Estimates for ideal, clean interfaces

SrTl(110) [Pm3̄m] on a La(0001) [P6₃/mmc] substrate
functional: estimated r2SCAN+rVV10
ideal work of separation: 1.47 J m-2

MgAg(100) [Pm3̄m] on a Ru₂Si(001) [Pnma] substrate
functional: estimated r2SCAN+rVV10
ideal work of separation: 2.64 J m-2

Pm-3m Fe4N(110) on I41/amd HfSiO4(101)
functional: estimated r2SCAN+rVV10
remark: this method failed a lab check: work of separation
ideal work of separation: 2.27 J m-2

SrTl(111) [Pm3̄m] on a Sn(101) [I4₁/amd] substrate
functional: estimated r2SCAN+rVV10
ideal work of separation: 1.33 J m-2